Estimates for ideal, clean interfaces

formula  theory  remark  work of separation [J/m²]
MAX-phase Zr2InN(0001) on an orthorhombic Ge2ON2(100) substrate  ML-estimated r2SCAN+rVV10  this method failed a lab check: work of separation  4.11
F-43m GaAs(100) on I-4 Cu2ZnSnSe4(001)  ML-estimated r2SCAN+rVV10  -  2.15
hexagonal Ta3AlC2(0001) on a monoclinic As2Te3(100) substrate  ML-estimated r2SCAN+rVV10  this method failed a lab check: work of separation  2.26
bcc Nb(100) on a tetragonal InGaP2(100) [zincblende (110)] substrate  ML-estimated r2SCAN+rVV10  this method failed a lab check: work of separation  3.58
WO3(001)/Al(001) interface  ML-estimated r2SCAN+rVV10  this method failed a lab check: a work of adhesion's change between two substrates  1.49
cubic Ca(110) on a MAX-phase Ti2GaN(0001) substrate  ML-estimated r2SCAN+rVV10  -  2.09
ZrSi2(001)/Au(001) interface  ML-estimated r2SCAN+rVV10  this method has passed no lab check, and failed one on pairs that react  2.68
Mg(0001) on B2O3(01−11) (trigonal boria structure)  ML-estimated r2SCAN+rVV10  this method failed a lab check: a work of adhesion's change between two substrates  0.32
orthorhombic CaBr2(110) on a cubic YNiBi(110) substrate  ML-estimated r2SCAN+rVV10  -  0.65
Fm-3m Ir2P(110) on Pm-3n V3Ge(110)  ML-estimated r2SCAN+rVV10  -  5.4
orthorhombic PtSi(101) on a cubic YH2(110) substrate  ML-estimated r2SCAN+rVV10  -  2.28
cubic YIr2(100) on a bcc K(111) substrate  ML-estimated r2SCAN+rVV10  -  1.43
Pm-3m LuPd(100) on Fm-3m ZrN(100)  ML-estimated r2SCAN+rVV10  -  3.25
cubic HfRu(110) on a tetragonal Ba2ZrO4(001) substrate  ML-estimated r2SCAN+rVV10  this method failed a lab check: work of separation  1.14
cubic PtP2(110) on a tetragonal BaTiO3(110) substrate  ML-estimated r2SCAN+rVV10  -  1.37
orthorhombic Ag3PSe4(010) on a trigonal MgBr2(0001) substrate  ML-estimated r2SCAN+rVV10  -  0.21
Pnma BaBr2(001) on Fddd RuAl2(001)  ML-estimated r2SCAN+rVV10  -  0.62
R-3m PtCoO2(0001) on F-43m ZnSe(110)  ML-estimated r2SCAN+rVV10  this method failed a lab check: work of separation  2.59
hexagonal NbAu2(10-10) on a tetragonal Sr2Nb5O9(001) substrate  ML-estimated r2SCAN+rVV10  -  2.47
ZrN(110)/Ir(001) interface  ML-estimated r2SCAN+rVV10  this method has passed no lab check, and failed one on pairs that react  4.78
tetragonal MoSi2(110) on a cubic ZrRh3(110) substrate  ML-estimated r2SCAN+rVV10  -  4.75
Pm-3m HfRu(110) on Fm-3m YB12(110)  ML-estimated r2SCAN+rVV10  -  4.26
orthorhombic Pt2Ge3(100) on a tetragonal La2O2Te(101) substrate  ML-estimated r2SCAN+rVV10  this method failed a lab check: work of separation  1.15
hexagonal Ru(0001) on a L12 VIr3(110) substrate  ML-estimated r2SCAN+rVV10  -  5.09